Surrogate-model predictions for real and hypothetical materials

ML-r2SCAN predicts that rhombohedral NbSi3TcGe2Te4 [R3, No. 146] has a longitudinal wave velocity of 4.48 km s⁻¹.
ML-r2SCAN+U gives monoclinic Cr2SbOsF10 [C2, No. 5] a Pugh's ratio B/G of 2.02.